Estimates for ideal, clean interfaces

1. TlInS2(0001)/CaMg2As2(0001): ML-estimated r2SCAN+rVV10 work of separation 0.29 J/m²
2. YRh2(111)/Ti2AlN(0001): ML-estimated r2SCAN+rVV10 work of separation 3.81 J/m²
3. ThTe(110)/LiI(100): ML-estimated r2SCAN+rVV10 (remark: this method failed a lab check: work of separation) work of separation 0.57 J/m²
4. Lu(0001)/cubic GaN(110): ML-estimated r2SCAN+rVV10 (remark: this method failed a lab check: work of separation) work of separation 3.32 J/m²